Rough figures, taken from calculations and perturbed at random.

If approximate DFT-r2SCAN is used for interstitial Pt (Pt_i) diffusion in orthorhombic YF3 (+2 charge state), the resulting upper bound on the migration barrier (in all three dimensions) is 1.98 eV.
Q: What is the approximate dielectric-dependent hybrid + SOC hole barrier from the first layer into the second for La0.5Bi0.5GaO3/PbTiO3 on La0.5Bi0.5GaO3(001)? A: about -0.62 eV.
The table lists the approximate DFT-r2SCAN binding energy (positive if they attract) (La_Hf(-1) + v_O(-2) → La_Hf–v_O(-3)) for the La–vacancy complex (La_Hf–V_O) in monoclinic ordered Hf0.5Zr0.5O2 (Pc, an ordered alloy) as 0.5 eV.
We report the approximate DFT-r2SCAN segregation energy at the deepest site for Na dissolved in W at 850 K as about -1.45 eV.
The hole barrier for the Cd/GaAs (001) metal-semiconductor junction (remark: this method failed a lab check: a barrier's change between two contacts on one III–V crystal; this method failed a lab check: a barrier's change between two nitrides or other such compounds on Si or Ge), according to approximate r2SCAN with HSE06 band edges, is about 0.05 eV.
Evaluating the binding energy (positive if they attract) (between neutral defects) for the F–H complex (F_O–H_i) in rutile SnO2 with approximate DFT-HSE06 gives -0.6 eV.
In the case of vacancy-assisted diffusion of substitutional Ge on La sites in hexagonal La2O3 (-2 charge state) (remark: The lowest form's or the saddle's largest moves, in the smaller cell and then in HSE06, add up to over 0.8 Å, so HSE06's value is less sure), the top of the highest hop in which the guest moves from approximate DFT-HSE06 is about 1.8 eV.
With the approximate DFT-HSE06 functional, the binding energy (positive if they attract) (between neutral defects) for As on N's site next to Zn on Ga's site in wurtzite GaN (P63mc) (remark: As_N–Zn_Ga can rearrange into a lower defect) works out to about 1.7 eV.
As for a CaZr0.75Ti0.25O3/LaAl0.75In0.25O3 heterostructure, pseudomorphic on LaAl0.75In0.25O3(001), the hole barrier from the first layer into the second with approximate dielectric-dependent hybrid + SOC comes out at about 0.1 eV.
If approximate DFT-r2SCAN is used for Co dissolved in Mo at 700 K, the resulting segregation energy at the deepest site is about -1.30 eV.
For the C–vacancy complex (C_N–V_Al) in w-AlN (remark: C_N–v_Al(0) can rearrange into a lower defect; C_N–v_Al can rearrange into a lower defect; v_Al can rearrange into a lower defect), the binding energy (positive if they attract) (between neutral defects) at the approximate DFT-HSE06 level of theory is about 1.91 eV.
The short answer is that the approximate DFT-r2SCAN shift of the band offsets (GaAs less Ge) for O (interstitial) at the boundary between the GaAs layer and the underlying Ge(001) (1.55×10¹⁴ per cm²) (remark: a nearly equal site gives another shift) is 0.06 eV.
